Surrogate-model predictions

compound; functional; remark; ideal work of separation (W_sep) [J/m2]
α-Pt₂Si(100) deposited on cubic CsPbCl₃(100); ML-predicted r2SCAN+rVV10; this method failed a lab check: work of separation; 0.7
trigonal Nd₂O₂Se(0001) deposited on cubic CaO(100); ML-predicted r2SCAN+rVV10; -; 0.8
cubic TiNiSn(110) deposited on tetragonal CsAuCl₃(112); ML-predicted r2SCAN+rVV10; -; 1.9
cubic YZn(111) deposited on cubic TmAu(100); ML-predicted r2SCAN+rVV10; -; 2.8
cubic LuMg(100) deposited on bcc Li(110); ML-predicted r2SCAN+rVV10; -; 1.4
orthorhombic Bi₂GeO₅(100) deposited on cubic Cu₃TaS₄(100); ML-predicted r2SCAN+rVV10; -; 0.6
cubic NdSe(100) deposited on tetragonal Y₂BiO₂(001); ML-predicted r2SCAN+rVV10; -; 1.4
rhombohedral BiI₃(0001) deposited on trigonal La₂O₃(0001); ML-predicted r2SCAN+rVV10; -; 0.3
cubic LiCl(100) deposited on InSe(0001) (P6̄m2); ML-predicted r2SCAN+rVV10; -; 0.2
R-3m Bi(01-12) on Fd-3m SrPd2(111); ML-predicted r2SCAN+rVV10; -; 1.5
orthorhombic YF₃(101) deposited on orthorhombic YCuS₂(001); ML-predicted r2SCAN+rVV10; -; 0.4
orthorhombic Pt₃Ge₂(001) deposited on D022 NbGa₃(101); ML-predicted r2SCAN+rVV10; -; 2.4